Crystal; Space group; Case; Theory; DFT-RPBE CO adsorption energy [eV]
trigonal Be24C9N4; P-3m1, no. 164; (0001) slab; ML-RPBE; -0.56